The following values are all machine-learning estimates of the named functional's results, rather than calculations or measurements. Some random noise has been added.

ML-predicted HSE06 puts the neutral complex binding energy for the Ag-on-Si substitution with interstitial Pd as its nearest neighbour in silicon at about 1.9 eV.
The value we adopt for the ML-predicted HSE06 defect-pair binding energy (all species neutral, positive for attraction) of one Be atom in place of a host Si atom and a substitutional Pt atom on neighbouring sites in silicon is 0.95 eV.
For the Ru_i defect attached to the AlV cluster in silicon (remark: all defects neutral), the ML-predicted HSE06 interstitial trapping energy is about 2.86 eV.
In ML-predicted HSE06, the pair binding energy associated with the nearest-neighbour configuration of Hf on a host lattice site and the Cr-on-Si substitution in Si (Fd-3m) (remark: all defects neutral) is 1.8 eV.
As for SiGe with Fe at a site normally held by Ge sitting right next to P at a site normally held by Ge, the neutral-state binding energy with ML-predicted HSE06 comes out at 1.2 eV.
Note that the ML-predicted HSE06 pairwise binding energy for Mo at an interstitial site in the first coordination shell of a substitutional Zn atom in germanium (remark: all defects neutral) is 1.8 eV.
Within ML-predicted HSE06, the association energy (energy released on pairing, with all species neutral) for a single Pt atom replacing Si and In occupying one Si site side by side in SiGe, ordered as zinc blende (the real alloy is random) comes to 0.2 eV.
If you need the neutral binding energy (referenced to the two isolated neutral defects, positive if pairing is favoured) for the 1NN complex of a single Re atom replacing Ge with substitutional Na on the Ge site in Ge, ML-predicted HSE06 gives about 1.9 eV.
With exchange and correlation described by ML-predicted HSE06, the binding energy of the added interstitial for Ge (Fd-3m) containing interstitial Hf attached to the MgV complex (remark: all defects neutral) is about 2.9 eV.
